Estimated by a model fitted to DFT

B on Si's site next to Zr on Si's site in zinc-blende SiGe in F-43m (an ordered alloy) was studied in surrogate HSE06, where its binding energy (positive if they attract) (Fermi level at mid-gap) equals 0.12 eV. Ge on B's site next to Ge on B's site in bulk hexagonal BN was studied in ML-predicted HSE06, where its reaction energy gain for Ge_B(+1) + Ge_B(+1) → Ge_B–Ge_B(+2) equals -0.91 eV. Within estimated HSE06, the nearest-neighbour configuration of Ga at an interstitial site and interstitial Cl in wurtzite GaN is found to have an association energy for Cl_i(+1) + Ga_i(+3) → Cl_i–Ga_i(+4) of -0.85 eV. A complex of substitutional boron on the hafnium sublattice and tantalum substituting for hafnium in monoclinic HfO2 was studied in estimated HSE06, where its binding energy (Fermi level at mid-gap) equals 0.55 eV. Within surrogate HSE06, a complex of B replacing a Hf atom and a Ga atom occupying a Hf site in Hf0.5Zr0.5O2 in hafnia's polar orthorhombic form, with Hf and Zr in alternate (001) planes is found to have a Fermi-level-dependent binding energy at the host's own trapped hole's level of 0.84 eV. Within ML-predicted HSE06, In on Zr's site next to Se on O's site in monoclinic ZrO2 is found to have a binding energy (positive if they attract) (In_Zr(-1) + Se_O(+2) → In_Zr–Se_O(+1)) of 0.96 eV. Within ML-predicted HSE06, the Mg_Si substitutional defect and a single Zn atom replacing Si on neighbouring sites in α-quartz SiO2 is found to have a binding energy, neutral complex from neutral partners of 2.96 eV. Within surrogate HSE06, a complex of Mn replacing an Al atom and an extra, interstitial Cr atom in α-Al2O3 is found to have a binding energy of the complex formed via Mn_Al(0) + Cr_i(+1) → Mn_Al–Cr_i(+1) of 1.72 eV.